ML-r²SCAN+rVV10 predicts that rhombohedral Pt3IrS8(01-12) surface (R-3m, No. 166) has a work function of 5.9 eV.
ML-r²SCAN+rVV10 on a learned potential's paths gives P migration by the interstitial mechanism in SiP (R-3c) (path: the easiest) a migration barrier of 0.5 eV.
ML-r²SCAN predicts that a Pb3Ti/a-SiO2 gate stack (remark: a learned potential made the glass; this method failed a lab check) has an effective work function of 4.0 eV.
ML-r²SCAN predicts that orthorhombic Zr5Rh6Pd (Immm, No. 71) has an energy of formation of -0.8 eV/atom.
ML-r²SCAN predicts that monoclinic MgCu7Sc4Pd8Ta4O40(100) surface (P2, No. 3) has a surface energy of 1.4 J/m2.
ML-r²SCAN+U predicts that rhombohedral FeMoO3(0001) surface (R-3, No. 148) (from the bulk band edges) has an ionization energy of 4.5 eV.
ML-r²SCAN gives a Zr3Nb/a-ZrO2 gate stack (remark: a learned potential made the glass) a unrelaxed work of separation of 4.1 J/m².
ML-r²SCAN with HSE06's shift predicts that amorphous B–Al–O–N (21.6 at.% B, 19.9 at.% Al, 50.9 at.% O and 7.6 at.% N) (remark: a learned potential made the glass; this method failed a lab check) has a predicted Tauc gap of 5.9 eV.